A machine-learned model estimated all of the following values to approximate the stated functional; they are not calculations or measurements. Some random noise has been added.

Going by estimated r2SCAN, the solute segregation energy (energy with the dopant at its preferred interface site less that with it in the semiconductor) for one Ni atom in an interstitial position placed at the TiAl2-on-Si(001) interface (remark: an idealized interface) should be -1.2 eV.
This section concerns a single F interstitial at the junction of amorphous Al2Ti2O7 and Si(001) (remark: an idealized interface; a learned potential made the glass), whose segregation energy (dopant energy at the best interface site minus that inside the semiconductor) in estimated r2SCAN is about -1.9 eV.
Based on estimated r2SCAN, the minimum segregation energy (interface minus semiconductor interior, at the most favourable site) for an interface between Cd (hcp) and Si(001) containing substitutional Be (remark: an idealized interface) is estimated at -1.09 eV.
Here the segregation energy per atom (most stable interface position minus a position inside the semiconductor) for the La/Ge(110) heterointerface hosting C on a host lattice site (remark: an idealized interface) is given by estimated r2SCAN as about -0.9 eV.
For interstitial Au where HfIr3 meets SiGe(110) (remark: an idealized interface), the estimated r2SCAN dopant segregation energy (best interface site relative to the semiconductor interior, negative if the interface is preferred) is -1.86 eV.
For reference, the estimated r2SCAN segregation energy (negative when the best interface site is more stable than a site inside the semiconductor) for Bi on a host lattice site located at the Si(111)/VRh3 boundary (remark: an idealized interface) is -0.8 eV.
The value we adopt for the estimated r2SCAN dopant segregation energy (best interface site relative to the semiconductor interior, negative if the interface is preferred) of N on a host lattice site at the boundary between Si(001) and a film of ZrAg (relaxed from COD 1509569) (remark: an idealized interface) is -3.88 eV.
With the estimated r2SCAN functional, the minimum segregation energy (interface minus semiconductor interior, at the most favourable site) for a single Zn atom replacing Si located at the Si(111)/YTe (relaxed from COD 9008769) boundary (remark: an idealized interface) works out to -1.7 eV.
